Estimated by a model fitted to DFT

[estimated HSE06] 4H-SiC, Re on Si's site next to Sb on C's site: binding energy of the pair in charge state 0 = 1.3 eV